The numbers that follow are not calculations or measurements: all are machine-learned estimates of what the specified method would give. Some random noise has been added.

For a dopant-vacancy complex of composition P3AsV in diamond cubic Si (Fd-3m) (remark: all defects neutral), the total cluster binding energy at the ML-predicted HSE06 level of theory is 6.99 eV.
If ML-predicted r2SCAN is used for In on a host lattice site in the interfacial region of amorphous In0.9P0.1O1.6/Si(001) (remark: an idealized interface; a learned potential made the glass), the resulting interface segregation energy (lowest-energy interface site minus semiconductor bulk site) is 0.06 eV.
Result for a vanadium-for-tin substitution paired with an oxygen vacancy in rutile SnO2, ML-predicted HSE06 level, pairing energy (neutral defects, positive = bound): about 0.2 eV.
ML-predicted HSE06 puts the binding energy (positive if they attract) (between neutral defects) for the complex formed by N-site H and Si-site Sn (H_{N}–Sn_{Si}) in β-silicon nitride at about 1.86 eV.
ML-predicted HSE06 puts the pairing energy for neutral pair from neutral constituents (positive if bound) for a F-on-O substitution adjacent to a Zr-on-Hf substitution in m-hafnium oxide at 1.3 eV.
The ML-predicted r2SCAN+rVV10 work of separation (relaxed, with the impurity staying on whichever surface gives the lower energy) for Mo(110) on Fe2P-structured Pd2Si(10-11) with a sheet density of 1.2e15 H atoms per cm² where the two meet (remark: this method has passed no lab check, and failed one on pairs that react) is 1.8 J m-2.
This section concerns an interface between amorphous HfO1.22N0.52 and SiGe(001) containing an interstitial Cl atom (remark: an idealized interface; a learned potential made the glass), whose segregation energy per dopant atom in ML-predicted r2SCAN is -0.59 eV.
Our ML-predicted r2SCAN+rVV10 estimate of the relaxed separation work for the Ag(111)-on-rock salt-structured TiN(001) interface carrying Mg at an areal density of 6.1 nm^-2 (remark: this method has passed no lab check, and failed one on pairs that react) is 1.5 J m-2.
The entry for an interface holding an amount of F equivalent to 0.80 ML between Ga(010) and molybdenum disilicide-structured WSi2(001) (remark: not checked against measurements) records the ML-predicted r2SCAN interfacial work of separation as 0.0 J m-2.
Method: ML-predicted HSE06; property: E_bind (neutral defects, energy cost of separating the pair); structure: a vacancy of In next to N on P's site in zinc-blende InP (F-43m); value: about 0.0 eV.
The film-substrate work of separation (including relaxation, with the impurity remaining on the surface where it is more stable) for an interface holding a sheet density of 1.3e15 S atoms per cm² between Ag(111) and W5Si3-structured Mo5Si3(101) (remark: not checked against measurements), according to ML-predicted r2SCAN, is 0.58 J m-2.
Note on the Ga-on-Si substitution at the interface of Si(001) with an overlayer of PdSn3 (remark: an idealized interface): bulk-to-interface segregation energy with ML-predicted r2SCAN is about -0.69 eV.
